ML estimates for known or invented materials (not calculations).

RaSrMgWO6 [F-43m, no. 216], (110)-oriented surface, from the bulk band edges by ML-r2SCAN => ionization potential 6.14 eV
CH2ClI [P21/c, no. 14], (10-2)-oriented surface, from the bulk band edges by ML-r2SCAN+rVV10 => ionization potential 6.42 eV
Sr2Sb2O5 [P21/m, no. 11], (100)-oriented surface, from the bulk band edges by ML-r2SCAN => ionization potential 5.36 eV
C8Li10BaN2O7 [C2/c, no. 15], (100)-oriented surface, from the bulk band edges by ML-r2SCAN+rVV10 => ionization potential 4.47 eV